Estimates for ideal, clean interfaces

compound; theory; remark; interfacial work of separation [J/m^2]
RbF (100) covered by RhSi (110); surrogate r2SCAN+rVV10; this method failed a lab check: work of separation; 0.5
I-42d CaGeN2(110) on I41/a CaMoO4(001); surrogate r2SCAN+rVV10; -; 1
GaF3 (0001) covered by InF3 (0001); surrogate r2SCAN+rVV10; -; 1.7
ThS2 (001) covered by Li3P (0001); surrogate r2SCAN+rVV10; -; 1.2
Fm-3m YSb(100) on Fd-3m YRh2(110); surrogate r2SCAN+rVV10; -; 2.3
Nb2Se (100) covered by PrCd (110); surrogate r2SCAN+rVV10; -; 1.8
Ca (001)/4H-type SiC (11−20); surrogate r2SCAN+rVV10; this method failed its lab check; 2.3
I4/mcm Mo2B(001) on Cmc21 SrBi2Ta2O9(100); surrogate r2SCAN+rVV10; this method failed a lab check: work of separation; 3.8